Surrogate-model predictions for possibly hypothetical materials:

ML-r2SCAN+rVV10 predicts that Tl16Hg7VTe16 in Cm has a rigidity modulus of 8 GPa.
ML-r2SCAN gives ZrNi2Zn in Fm-3m a rigidity modulus of 44 GPa.
ML-r2SCAN predicts that LaYb3H9 in P3m1 has a rigidity modulus of 41 GPa.
ML-r2SCAN+rVV10 gives ZrHg2Pd14Cl in P4mm a rigidity modulus of 43 GPa.
ML-r2SCAN+rVV10 predicts that LiGa3P2Se2 in P-4m2 has a rigidity modulus of 33 GPa.
ML-r2SCAN gives Hf2Sr3Ca4 in C2/m a rigidity modulus of 11 GPa.
ML-r2SCAN predicts that Nb6NiCu in I4/mmm has a rigidity modulus of 51 GPa.
ML-r2SCAN gives Na2GaBiS4 in I-4 a rigidity modulus of 9 GPa.
ML-r2SCAN predicts that Mg8Hg3CdS12 in P1 has a rigidity modulus of 18 GPa.
ML-r2SCAN gives Tm2ReMo2 in C2 a rigidity modulus of 50 GPa.
ML-r2SCAN predicts that Sr5Pd2Ge in I4/mcm has a rigidity modulus of 15 GPa.
ML-r2SCAN predicts that ScGa2Mo in P-3m1 has a rigidity modulus of 61 GPa.
ML-r2SCAN predicts that AcLaH6 in Cmc21 has a rigidity modulus of 36 GPa.
ML-r2SCAN predicts that K3LiHfSiS6 in C2/m has a rigidity modulus of 18 GPa.
ML-r2SCAN predicts that Ce4Os7 in P-3m1 has a rigidity modulus of 30 GPa.
ML-r2SCAN+U+rVV10 gives Ni6NbCr2SbO17 in R3 a rigidity modulus of 71 GPa.